All values below are estimates from a machine-learned model of what the named method would give, not calculations or measurements. Some random noise has been added.

Evaluating the relaxed work of separation (cost per unit area of detaching the film, with the impurity on the more favourable face) for bixbyite-type In2O3(110) covered first with O at 13.8 atoms per nm² and then with Pd(001) (remark: this method failed a lab check: a work of adhesion's change between two substrates) with surrogate r²SCAN+rVV10 gives 0.4 J/m^2.
Within surrogate r²SCAN+rVV10, the work of separation for Pt(111) on Al2SiO5(001) with an amount of S equivalent to 1/3 ML between them (remark: this method failed a lab check: a work of adhesion's change between two substrates) comes to 0.7 J/m^2.
Checked the surrogate DFT-r2SCAN relaxed film-substrate work of separation for Pd(001) on TiN(001) with 5.6 atoms of B per square nanometre where the two meet (remark: not checked against measurements) and got 1.58 J/m^2.
Applied to the TiN(001)/tungsten carbide-type TaN(10-10) boundary decorated with N at 1/3 monolayer coverage (remark: this method has passed no lab check, and failed one on pairs that react), surrogate r²SCAN+rVV10 gives the work of adhesion (energy per area to part the interface into relaxed surfaces, leaving the impurity where the energy is lower) as 0.6 J/m^2.
Question: For Ag(001)/Ta-terminated ε-TaN-type TaN(0001) with F at 13.7 atoms per nm² between film and substrate (remark: not checked against measurements), what is the relaxed work of separation (impurity left on the energetically preferred surface) in surrogate DFT-r2SCAN? Answer: 0.2 J/m^2.
Our surrogate DFT-r2SCAN estimate of the relaxed work of adhesion for the Ag(111)-on-VN(001) interface carrying 0.42 ML of S (remark: not checked against measurements) is about 0.95 J/m^2.
Here the interfacial work of separation for Pt(111) on ZnO(11-20) with 2/3 ML of S where the two meet (remark: not checked against measurements) is given by surrogate DFT-r2SCAN as 0.14 J/m^2.
